Predictions of a model fitted to DFT for known or invented materials:

Task: estimate the ML-r2SCAN+rVV10 with HSE06 band edges result for KTaO3(110) [Pm-3m]/Cu2O(111) [Pn-3m].
Answer: valence offset (film less substrate) -2.66 eV

Q: What does ML-r2SCAN+rVV10 with HSE06 band edges give for Sr4As2O(001) [I4/mmm]/Si(111) [Fd-3m]?
A: The valence offset (film less substrate) is -0.75 eV.

Task: estimate the ML-r2SCAN+rVV10 with HSE06 band edges result for Pbca ZnAs(010) on Fd-3m C(110).
Answer: valence offset (film less substrate) 0.76 eV

Task: estimate the ML-r2SCAN+rVV10 with HSE06 band edges result for KCl(100) [Fm-3m]/BaSnF6(10-10) [R-3].
Answer: valence offset (film less substrate) 3.45 eV

Q: What does ML-r2SCAN+rVV10 with HSE06 band edges give for SnO2(100) [P42/mnm]/BaSnO3(100) [Pm-3m], fit 2?
A: The valence offset (film less substrate) is -0.41 eV.

Q: What does ML-r2SCAN+rVV10 with HSE06 band edges give for TiO2(101) [I41/amd]/SrCaGe(001) [Pnma]?
A: The valence offset (film less substrate) is -3.35 eV.

Task: estimate the ML-r2SCAN+rVV10 with HSE06 band edges result for BaGeO3(001) [P212121]/InSb(100) [F-43m].
Answer: valence offset (film less substrate) -3.92 eV

Q: What does ML-r2SCAN+rVV10 with HSE06 band edges give for KYS2(0001) [R-3m]/Ga2O3(0001) [R-3c]?
A: The valence offset (film less substrate) is 2.21 eV.

Q: What does ML-r2SCAN+rVV10 with HSE06 band edges give for Tm2O2S(0001) [P-3m1]/Al2O3(01-12) [R-3c] (remark: 4f levels left out)?
A: The valence offset (film less substrate) is 1.48 eV.

Q: What does ML-r2SCAN+rVV10 with HSE06 band edges give for TiO2(100) [P42/mnm]/Na3OCl(110) [Pm-3m], fit 2?
A: The valence offset (film less substrate) is -2.29 eV.

Q: What does ML-r2SCAN+rVV10 with HSE06 band edges give for Ga2AsP(100) [P-4m2] [zincblende (110)]/CuInO2(01-12) [R-3m]?
A: The valence offset (film less substrate) is 0.69 eV.

Task: estimate the ML-r2SCAN+rVV10 with HSE06 band edges result for KErS2(0001) [R-3m]/CdZnTe2(100) [P-4m2] [zincblende (110)] (remark: 4f levels left out).
Answer: valence offset (film less substrate) 1.32 eV

Q: What does ML-r2SCAN+rVV10 with HSE06 band edges give for LiCl(100) [Fm-3m]/NaScO2(0001) [R-3m], fit 2?
A: The valence offset (film less substrate) is -4.09 eV.

Task: estimate the ML-r2SCAN+rVV10 with HSE06 band edges result for BaTiO3(010) [Amm2]/Bi2O3(10-1) [P21/c].
Answer: valence offset (film less substrate) -1.16 eV

Q: What does ML-r2SCAN+rVV10 with HSE06 band edges give for Fd-3m Si(111) on Pnma BaCaSn(100)?
A: The valence offset (film less substrate) is -0.37 eV.

Q: What does ML-r2SCAN+rVV10 with HSE06 band edges give for InSb(110) [F-43m]/SrTiO3(110) [Pm-3m]?
A: The valence offset (film less substrate) is 2.88 eV.